Hg2MnCu4 (space group Immm) by ML-r²SCAN => reflectivity for light of wavelength 450 nm 60.6 %